## rhombohedral C2N2O7F2 (space group R-3)
ML-r2SCAN meta-GGA results
static relative permittivity: 3.62

## tetragonal AgCuHgSiS4 (space group I-4), point defect Cr_Si
ML-r2SCAN with HSE06 band edges results
remark: further charges may be stable
(+1/0) defect level above the top of the valence band: 0.53 eV

## BAs(110)/TaNi2Ga interface
ML-r2SCAN meta-GGA results
interfacial energy γ: 1.24 J/m^2

## film of Tl(0001) on scheelite-structured CaWO4(001)
ML-r2SCAN+rVV10 results
remark: this method failed a lab check
separation work: 0.33 J/m^2

## cubic BaSrAuAs (space group F-43m)
ML-r2SCAN+rVV10 results
E_form: -1.11 eV per atom

## orthorhombic Zn2AsN3 (space group Cmc2_1)
ML-r2SCAN meta-GGA results
static relative permittivity: 10.8

## Y3P2Se (space group I-42d)
ML-rev-vdW-DF2 results
E_form: -1.79 eV per atom

## BiLuO3/La0.5Bi0.5In0.5Y0.5O3 on KTaO3(001)
an ML model of a dielectric-dependent hybrid + spin-orbit coupling results
remark: this method failed a lab check
ΔE_v (BiLuO3 relative to La0.5Bi0.5In0.5Y0.5O3): 0.20 eV

## film of Mg2Si(111) [Fm-3m] on HfO2(101) [P4_2/nmc]
ML-r2SCAN+rVV10 with HSE06 band edges results
ΔE_v (Mg2Si relative to HfO2): 4.75 eV

## InAs/In0.25Al0.6875Ga0.0625P0.3125Sb0.6875 (substrate: GaSb(110))
ML-HSE06 + spin-orbit coupling results
remark: this method failed a lab check
ΔE_v (InAs relative to In0.25Al0.6875Ga0.0625P0.3125Sb0.6875): -0.19 eV

## amorphous Hf50Zn44Co6
ML-r2SCAN meta-GGA results
remark: a learned potential made the glass
ρ: 11.74 g cm⁻³

## hexagonal GdNb7O19 (space group P-6c2)
ML-r2SCAN and HSE06 results
ε_inf: 5.11

## tetragonal MgCdTe2 (space group P-4m2), point defect Dy_Cd
ML-DD-RSH-CAM results
remark: further charges may be stable; 4f levels left out
(+1/0) defect level above the top of the valence band: 2.72 eV

## rhombohedral Sc3TiCu2PAu3 (space group R3m)
ML-r2SCAN meta-GGA results
bulk modulus B: 121 GPa

## orthorhombic LuRaH5 (space group Cmcm)
ML-HSE06 hybrid DFT results
estimated VBM–CBM gap: 2.47 eV

## orthorhombic NbSn2Bi (space group Fmmm), Sn and Nb on each other's sites, charge: 0
ML-r2SCAN+rVV10 results
site-exchange energy for two neighboring atoms: 2.25 eV